ML-r2SCAN shifted to the HSE06 gap gives Na5MnSnSbO10 [No. 149] an efficiency of an ideal solar cell 0.5 μm thick by direct absorption of 0.5 %. ML-r2SCAN+rVV10 shifted to the HSE06 gap gives C3H9Cl3GaOP [Cc] an efficiency of an ideal solar cell 0.5 μm thick by direct absorption of 0.0 %. ML-r2SCAN+rVV10 shifted to the HSE06 gap gives AgZnScCl6 [No. 163] an efficiency of an ideal solar cell 0.5 μm thick by direct absorption of 0.0 %. ML-r2SCAN shifted to the HSE06 gap predicts that Cs4BiIn3Se8 [No. 5] has an efficiency of an ideal solar cell 0.5 μm thick by direct absorption of 5.1 %. ML-r2SCAN+rVV10 shifted to the HSE06 gap predicts that K2HgTe2 [No. 139] has an efficiency of an ideal solar cell 0.5 μm thick by direct absorption of 6.9 %. ML-r2SCAN+rVV10 shifted to the HSE06 gap gives C4H8Cl3NO [No. 9] an efficiency of an ideal solar cell 0.5 μm thick by direct absorption of 0.0 %. ML-r2SCAN+rVV10 shifted to the HSE06 gap predicts that Sr4SbPS [No. 107] has an efficiency of an ideal solar cell 0.5 μm thick by direct absorption of 24.8 %. ML-r2SCAN+U shifted to the HSE06 gap predicts that Hg2Ca6Mn7TiO24 [No. 1] has an efficiency of an ideal solar cell 0.5 μm thick by direct absorption of 18.2 %. ML-r2SCAN+rVV10 shifted to the HSE06 gap predicts that CrTiV2O10 [No. 115] has an efficiency of an ideal solar cell 0.5 μm thick by direct absorption of 5.1 %. ML-r2SCAN+rVV10 shifted to the HSE06 gap predicts that RbPCl6 [No. 15] has an efficiency of an ideal solar cell 0.5 μm thick by direct absorption of 1.0 %. ML-r2SCAN shifted to the HSE06 gap gives CGe(PO4)2 [No. 11] an efficiency of an ideal solar cell 0.5 μm thick by direct absorption of 0.1 %. ML-r2SCAN shifted to the HSE06 gap predicts that SrNb2N4 [No. 63] has an efficiency of an ideal solar cell 0.5 μm thick by direct absorption of 19.3 %. ML-r2SCAN+rVV10 shifted to the HSE06 gap predicts that Ge12H26Cl2N2O4Pd [P-1] has an efficiency of an ideal solar cell 0.5 μm thick by direct absorption of 0.5 %. ML-r2SCAN shifted to the HSE06 gap predicts that CuIn3Se5 [P1] has an efficiency of an ideal solar cell 0.5 μm thick by direct absorption of 31.9 %. ML-r2SCAN shifted to the HSE06 gap predicts that Ba2SrCd12S15 [P3m1] has an efficiency of an ideal solar cell 0.5 μm thick by direct absorption of 14.8 %. ML-r2SCAN shifted to the HSE06 gap predicts that PbGe(OH)2Br2 [No. 8] has an efficiency of an ideal solar cell 0.5 μm thick by direct absorption of 0.0 %. ML-r2SCAN+rVV10 shifted to the HSE06 gap gives C4N2S2BrCl [No. 62] an efficiency of an ideal solar cell 0.5 μm thick by direct absorption of 11.9 %. ML-r2SCAN+rVV10 shifted to the HSE06 gap predicts that Na2LiLuAs2 [No. 72] has an efficiency of an ideal solar cell 0.5 μm thick by direct absorption of 13.5 %. ML-r2SCAN shifted to the HSE06 gap gives K2CuCl4 [No. 15] an efficiency of an ideal solar cell 0.5 μm thick by direct absorption of 2.6 %. ML-r2SCAN+U shifted to the HSE06 gap gives PuAuF6 [No. 148] an efficiency of an ideal solar cell 0.5 μm thick by direct absorption of 19.8 %. ML-r2SCAN shifted to the HSE06 gap gives Na2La2O(BO3)2 [No. 14] an efficiency of an ideal solar cell 0.5 μm thick by direct absorption of 0.0 %. ML-r2SCAN+rVV10 shifted to the HSE06 gap predicts that SeO [No. 1] has an efficiency of an ideal solar cell 0.5 μm thick by direct absorption of 7.0 %. ML-r2SCAN+rVV10 shifted to the HSE06 gap gives Sr4SbPO [No. 107] an efficiency of an ideal solar cell 0.5 μm thick by direct absorption of 23.9 %. ML-r2SCAN+U shifted to the HSE06 gap gives CoMn(PO4)2 [No. 11] an efficiency of an ideal solar cell 0.5 μm thick by direct absorption of 12.7 %. ML-r2SCAN shifted to the HSE06 gap predicts that Cu6B2Te3S3 [No. 2] has an efficiency of an ideal solar cell 0.5 μm thick by direct absorption of 22.1 %. ML-r2SCAN shifted to the HSE06 gap gives Rb3NaSn2O6 [No. 12] an efficiency of an ideal solar cell 0.5 μm thick by direct absorption of 0.0 %. ML-r2SCAN shifted to the HSE06 gap predicts that K2Zn3S4 [No. 13] has an efficiency of an ideal solar cell 0.5 μm thick by direct absorption of 0.5 %. ML-r2SCAN+rVV10 shifted to the HSE06 gap predicts that Rb2YP2S7 [No. 5] has an efficiency of an ideal solar cell 0.5 μm thick by direct absorption of 0.9 %. ML-r2SCAN+rVV10 shifted to the HSE06 gap predicts that Na2AgInBr6 [P21/c] has an efficiency of an ideal solar cell 0.5 μm thick by direct absorption of 4.9 %. ML-r2SCAN+rVV10 shifted to the HSE06 gap predicts that Na8Ti8S31 [No. 1] has an efficiency of an ideal solar cell 0.5 μm thick by direct absorption of 21.6 %. ML-r2SCAN+U shifted to the HSE06 gap gives Ba2SrFe2TiO8 [No. 123] an efficiency of an ideal solar cell 0.5 μm thick by direct absorption of 2.1 %. ML-r2SCAN shifted to the HSE06 gap gives LiSbTe3O12 [No. 3] an efficiency of an ideal solar cell 0.5 μm thick by direct absorption of 0.6 %.